Learned estimates of DFT results:

Formula, Space group, Functional, Imaginary part of the interband dielectric function at 5 eV
Sc5CrRu6, Immm, ML-DFT (r2SCAN), 13.0
Sr₂Au₄GaSn₃, P4̄m2, ML-DFT (r2SCAN), 5.63
SrPd₃Ni₉, C2/m, ML-DFT (r2SCAN), 5.02
Ba₂AlZn₃Sb₄, P4̄m2, ML-DFT (r2SCAN), 6.94
AgAu6Bi, Amm2, ML-DFT (r2SCAN), 5.45
LaNi3InAl, P2/m, ML-DFT (r2SCAN), 7.21
TiNb₂NiRh₂, P1̄, ML-DFT (r2SCAN), 12.1
ErZrGa, P6₃/mmc, ML-DFT (r2SCAN), 7.71
Y₆Al₁₀CuAg₅, P4̄m2, ML-DFT (r2SCAN), 6.99
Mo₄Fe₂Ga₃, P3̄m1, ML-DFT (r2SCAN), 11.3
La₂In₄Zn₃Ge, P4̄m2, ML-DFT (r2SCAN), 6.01
BaSr₂₄Mg₃Sn₈, Pba2, ML-DFT (r2SCAN), 3.23
HfRuRh2B, P4/mmm, ML-DFT (r2SCAN), 11.8
BaPt4Si, F-43m, ML-DFT (r2SCAN), 7.10
Sr3BaO, I4/mmm, ML-r2SCAN+rVV10, 1.60
AgSbS₂, R3̄m, ML-r2SCAN+rVV10, 6.26
Ni6SnCu, Pm-3, ML-DFT (r2SCAN), 7.68
V₁₂Au₃Ge, Pmmm, ML-DFT (r2SCAN), 8.02
FeNi2SbMoRh3, P4/mmm, ML-DFT (r2SCAN), 7.40
CrPt₂Rh, I4̄m2, ML-DFT (r2SCAN), 5.77
Sr₂Al₃Cd₃Sn₆Ir₄, Cm, ML-DFT (r2SCAN), 8.12
Y₆RhSb, P3̄1c, ML-DFT (r2SCAN), 6.66
Sc₃Pd₆Ga₂, Im3̄m, ML-DFT (r2SCAN), 7.14
Au₄B, R3̄m, ML-DFT (r2SCAN), 5.71
La2ZnGe3, Pmm2, ML-DFT (r2SCAN), 8.9
HoNb6Ca8, R-3, ML-DFT (r2SCAN), 4.08
Sc3AsTe2, Immm, ML-DFT (r2SCAN), 9.0
LaSnAg, Cm, ML-DFT (r2SCAN), 7.77
SrIrGe₃Zn, Pmma, ML-DFT (r2SCAN), 9.0
ThAu, Cmcm, ML-DFT (r2SCAN), 7.87
BaTiSb2, Pnma, ML-r2SCAN+rVV10, 8.32
TaHfZr2N, P4/mmm, ML-DFT (r2SCAN), 8.20